Estimated by a model fitted to DFT

* diamond cubic Si [Fd-3m], interstitial Na next to interstitial vanadium (V, which isn't a vacancy): surrogate HSE06 hybrid DFT binding energy for E$_{F}$ at midgap (> 0 is attractive) -0.06 eV
* hexagonal GaN, Be$_{\mathrm{i}}$–Fe$_{\mathrm{i}}$ complex: estimated HSE06 hybrid DFT binding energy for Be$_{\mathrm{i}}$[2+] + Fe$_{\mathrm{i}}$[0] → (Be$_{\mathrm{i}}$–Fe$_{\mathrm{i}}$)[2+] (> 0 is attractive) 0.41 eV
* MgO [Fm-3m], Zr on Mg's site next to interstitial Be: surrogate HSE06 hybrid DFT (remark: shallow levels aren't counted) transition level ε(3+/2+) measured from the VBM 4.22 eV
* 2H-MoS2 [P63/mmc], F on S's site next to Se on S's site: ML-estimated HSE06 hybrid DFT (remark: shallow levels aren't counted) transition level ε(0/-) measured from the VBM 1.31 eV
* corundum (Al$_{2}$O$_{3}$), B$_{\mathrm{Al}}$–F$_{\mathrm{O}}$ complex: ML-HSE06 hybrid DFT binding energy for neutral pair from neutral constituents (> 0 is attractive) 1.93 eV
* hexagonal La$_{2}$O$_{3}$, Ca$_{\mathrm{La}}$–O$_{\mathrm{i}}$ complex: estimated HSE06 hybrid DFT binding energy for E$_{F}$ at midgap (> 0 is attractive) 0.11 eV
* 2H-WSe$_{2}$, Cu$_{\mathrm{W}}$–F$_{\mathrm{i}}$ complex: surrogate HSE06 hybrid DFT (remark: shallow levels aren't counted) transition level ε(0/-) measured down from the CBM 1.1 eV
* HfZrO$_{4}$ [Pc], Ge$_{\mathrm{Hf}}$–Sb$_{\mathrm{Zr}}$ complex, an ordered alloy: ML-estimated HSE06 hybrid DFT binding energy for Ge$_{\mathrm{Hf}}$[+] + Sb$_{\mathrm{Zr}}$[+] → (Ge$_{\mathrm{Hf}}$–Sb$_{\mathrm{Zr}}$)[2+] (> 0 is attractive) 0.06 eV
* CaF$_{2}$ [Fm$\bar{3}$m], Ga$_{\mathrm{Ca}}$–Si$_{\mathrm{Ca}}$ complex: ML-estimated HSE06 hybrid DFT (remark: shallow levels aren't counted) transition level ε(+/-) measured from the VBM 7.05 eV
* Sc2O3 [Ia-3], Ta migration by the interstitial mechanism, bixbyite, charge +3: ML-r2SCAN meta-GGA migration barrier 2.32 eV
* wurtzite AlN [P63mc], Na on Al's site next to interstitial Ni: ML-estimated HSE06 hybrid DFT (remark: shallow levels aren't counted) transition level ε(+/0) measured from the VBM 0.92 eV
* InGaZnO4 [P2/m], N on O's site next to Ti on Zn's site, an ordered alloy: ML-predicted HSE06 hybrid DFT binding energy for E$_{F}$ at midgap (> 0 is attractive) 0.6 eV
* 4H-SiC, F$_{\mathrm{C}}$–S$_{\mathrm{C}}$ complex: ML-predicted HSE06 hybrid DFT binding energy for neutral pair from neutral constituents (> 0 is attractive) 1.71 eV
* zircon-type ZrSiO$_{4}$ [I4$_{1}$/amd], migration of the C$_{\mathrm{O}}$–V$_{\mathrm{O}}$ pair, q=+2: ML-r2SCAN meta-GGA migration barrier 2.23 eV
* baddeleyite-type HfO$_{2}$, I$_{\mathrm{O}}$–Cr$_{\mathrm{i}}$ complex: estimated HSE06 hybrid DFT binding energy for I$_{\mathrm{O}}$[0] + Cr$_{\mathrm{i}}$[-] → (I$_{\mathrm{O}}$–Cr$_{\mathrm{i}}$)[-] (> 0 is attractive) 1.03 eV
* zinc-blende GaAs, Sn$_{\mathrm{Ga}}$–As$_{\mathrm{i}}$ complex: ML-HSE06 hybrid DFT binding energy for neutral pair from neutral constituents (> 0 is attractive) 0.91 eV
* zinc-blende BN, Cl$_{\mathrm{N}}$–Be$_{\mathrm{i}}$ complex: ML-estimated HSE06 hybrid DFT (remark: shallow levels aren't counted) transition level ε(2+/+) measured from the VBM 4.66 eV
* zinc-blende SiGe [F-43m], vacancy of Ge next to interstitial Ni, an ordered alloy: ML-estimated HSE06 hybrid DFT binding energy for E$_{F}$ at the VBM (> 0 is attractive) 1.43 eV
* monoclinic ZrO$_{2}$, Zn$_{\mathrm{Zr}}$–H$_{\mathrm{i}}$ complex: ML-estimated HSE06 hybrid DFT binding energy for Zn$_{\mathrm{Zr}}$[2-] + H$_{\mathrm{i}}$[-] → (Zn$_{\mathrm{Zr}}$–H$_{\mathrm{i}}$)[3-] (> 0 is attractive) -0.1 eV
* alpha-quartz SiO$_{2}$, Te$_{\mathrm{O}}$–Li$_{\mathrm{i}}$ complex: surrogate HSE06 hybrid DFT (remark: shallow levels aren't counted) transition level ε(+/-) measured down from the CBM 1.73 eV
* wurtzite ZnO, Mn$_{\mathrm{Zn}}$–Zn$_{\mathrm{i}}$ complex: ML-estimated HSE06 hybrid DFT binding energy for Mn$_{\mathrm{Zn}}$[0] + Zn$_{\mathrm{i}}$[2+] → (Mn$_{\mathrm{Zn}}$–Zn$_{\mathrm{i}}$)[2+] (> 0 is attractive) 0.72 eV
* zinc-blende AlAs [F-43m], Ti on Al's site next to interstitial N: ML-estimated HSE06 hybrid DFT (remark: shallow levels aren't counted) transition level ε(+/0) measured down from the CBM 1.83 eV
* sinoite (Si$_{2}$N$_{2}$O), Ca$_{\mathrm{Si}}$–Fe$_{\mathrm{i}}$ complex: surrogate HSE06 hybrid DFT (remark: shallow levels aren't counted) transition level ε(2+/+) measured from the VBM 0.01 eV
* α-quartz GeO2 [P3121], Cl on O's site next to Hf on Ge's site: surrogate HSE06 hybrid DFT (remark: shallow levels aren't counted) transition level ε(+/0) measured from the VBM 5.1 eV
* CoSi2 [Fm-3m], Ba migration by the vacancy mechanism, fluorite-type, on Co's site, paired with a vacancy of Co: ML-r2SCAN meta-GGA migration barrier 2.97 eV
* romarchite (SnO), C$_{\mathrm{O}}$–Si$_{\mathrm{Sn}}$ complex: ML-HSE06 hybrid DFT (remark: shallow levels aren't counted) transition level ε(4+/0) measured from the VBM 0.32 eV
* zinc-blende BAs [F$\bar{4}$3m], diffusion of interstitial Sb, q=-1: surrogate HSE06 hybrid DFT migration barrier 1.66 eV
* β-Ga$_{2}$O$_{3}$, Cl$_{\mathrm{O}}$–C$_{\mathrm{i}}$ complex: estimated HSE06 hybrid DFT (remark: shallow levels aren't counted) transition level ε(2+/+) measured down from the CBM 1.47 eV
* sphalerite ZnTe, Ta$_{\mathrm{Zn}}$–O$_{\mathrm{i}}$ complex: surrogate HSE06 hybrid DFT binding energy for Ta$_{\mathrm{Zn}}$[+] + O$_{\mathrm{i}}$[0] → (Ta$_{\mathrm{Zn}}$–O$_{\mathrm{i}}$)[+] (> 0 is attractive) 0.31 eV
* diamond-cubic C [Fd$\bar{3}$m], diffusion of interstitial Al, q=-1: ML-estimated r2SCAN meta-GGA migration barrier 3.18 eV
* rutile (TiO$_{2}$), Be$_{\mathrm{Ti}}$–Y$_{\mathrm{Ti}}$ complex: surrogate HSE06 hybrid DFT binding energy for neutral pair from neutral constituents (> 0 is attractive) 0.91 eV
* cubic Y$_{2}$O$_{3}$, C$_{\mathrm{Y}}$–O$_{\mathrm{i}}$ complex: ML-HSE06 hybrid DFT binding energy for C$_{\mathrm{Y}}$[+] + O$_{\mathrm{i}}$[2-] → (C$_{\mathrm{Y}}$–O$_{\mathrm{i}}$)[-] (> 0 is attractive) 1.36 eV